Machine-learning estimates, not calculations

ML-predicted r2SCAN+rVV10 gives the ZnO(10−10) (wurtzite structure)/Co(0001) interface (remark: this method failed a lab check: a work of adhesion's change between two substrates) a separation work of 1.76 J/m².
ML-predicted r2SCAN+rVV10 predicts that a TaN(10-10) (P-62m)/rhombohedral Ba₃As₂O₈(01-12) stack (remark: this method failed a lab check: work of separation) has an ideal work of separation (W_sep) of 1.29 J/m².
ML-predicted r2SCAN+rVV10 gives an orthorhombic YF₃(101)/rhombohedral NaTmS₂(0001) stack an ideal work of separation (W_sep) of 0.58 J/m².
ML-predicted r2SCAN+rVV10 predicts that a delafossite PtCoO₂(0001)/trigonal CaMg₂Sb₂(0001) stack (remark: this method failed a lab check: work of separation) has an ideal work of separation (W_sep) of 2.92 J/m².